Estimated by a model fitted to DFT

Formula; Functional; Remark; Work of separation [J/m²]
lutetium stannate (110)/cesium auride (110); ML-predicted r2SCAN+rVV10; -; 0.85
cadmium germanium arsenide (110)/Li2AgSb (110); ML-predicted r2SCAN+rVV10; -; 0.91
P-4m2 AlInP2(001) [zincblende (100)] on Pnma CaZrO3(010); ML-predicted r2SCAN+rVV10; -; 1.29
Cu6Sn5 (001)/YMg (100); ML-predicted r2SCAN+rVV10; -; 2.71
CsHgF3 (100)/palladium sulfide (001); ML-predicted r2SCAN+rVV10; -; 1.07
SrPd2 (111)/tungsten mononitride (10-10); ML-predicted r2SCAN+rVV10; -; 1.97
dihafnium silicide (001)/Nb3S4 (10-10); ML-predicted r2SCAN+rVV10; -; 2.73
Ti3InN (100)/vanadium phosphide (10-10); ML-predicted r2SCAN+rVV10; -; 3.06
holmium monosulfide (100)/sodium chloride (110); ML-predicted r2SCAN+rVV10; this method failed a lab check: work of separation; 0.57
titanium monosilicide (110) with an antimony (0001) overlayer; ML-predicted r2SCAN+rVV10; this method has passed no lab check, and failed one on pairs that react; 0.94
bismuth ruthenate (111)/magnesium sulfide (100); ML-predicted r2SCAN+rVV10; this method failed a lab check: work of separation; 0.89
HoHg (111)/TiRu (111); ML-predicted r2SCAN+rVV10; -; 3.61
Mo3Ga (100)/strontium yttrium oxide (001); ML-predicted r2SCAN+rVV10; this method failed a lab check: work of separation; 1.7
Fm-3m K2Se(111) on R-3m Sr3V2O8(0001); ML-predicted r2SCAN+rVV10; -; 1.04
Pm-3m SrMg(100) on I4/mmm Mn3Ga(001); ML-predicted r2SCAN+rVV10; -; 2.09
platinum (110)/sodium bismuthate (0001); ML-predicted r2SCAN+rVV10; this method failed a lab check: work of separation; 1.76
vanadium phosphide (10-10)/zirconium trialuminide (001); ML-predicted r2SCAN+rVV10; -; 2.64
Pm-3m Sr3SnO(110) on P63/mmc AlTi4N3(0001); ML-predicted r2SCAN+rVV10; -; 1.28
YAg (110)/Ti2AlN (0001); ML-predicted r2SCAN+rVV10; -; 3
Pm-3m TiIr3(110) on Pa-3 RuS2(100); ML-predicted r2SCAN+rVV10; this method failed a lab check: work of separation; 2.71
β-Co (111)/beryllium (0001); ML-predicted r2SCAN+rVV10; -; 4.54
cubic zinc sulfide (110)/ZnPdF6 (0001); ML-predicted r2SCAN+rVV10; -; 0.5
barium fluoride (110)/barium peroxide (001); ML-predicted r2SCAN+rVV10; -; 0.4
titanium disilicide (010) [Fddd]/scandium antimonide (100); ML-predicted r2SCAN+rVV10; -; 1.54